Machine-learning estimates, not calculations

We ran ML-estimated DFT-HSE06 on a substitutional phosphorus impurity at the hafnium site adjacent to chromium in an interstitial position in monoclinic hafnia (space group P2₁/c) (remark: shallow levels aren't counted) and found that its transition level ε(5+/4+) measured from the VBM is 1.06 eV.